Estimates for ideal, clean interfaces

Q: What does surrogate r2SCAN+rVV10 give for cubic ZnSe(110) with a tetragonal V$_{3}$S(110) overlayer (remark: this method failed a lab check: work of separation)?
A: The ideal work of separation is 1.3 J/m^2.

Task: estimate the surrogate r2SCAN+rVV10 result for rhombohedral Cr$_{2}$O$_{3}$(01$\bar{1}$2) with an orthorhombic Cu$_{3}$Sn(100) overlayer (remark: this method failed a lab check: work of separation).
Answer: ideal work of separation 1.3 J/m^2

Q: What does surrogate r2SCAN+rVV10 give for rhombohedral MgCN$_{2}$(11$\bar{2}$0) with a cubic Cu(111) overlayer (remark: this method failed a lab check: work of separation)?
A: The ideal work of separation is 0.8 J/m^2.

Task: estimate the surrogate r2SCAN+rVV10 result for rhombohedral BaTiO$_{3}$(11$\bar{2}$0) with a tetragonal Ba$_{2}$Nb$_{5}$O$_{9}$(001) overlayer (remark: this method failed a lab check: work of separation).
Answer: ideal work of separation 1.3 J/m^2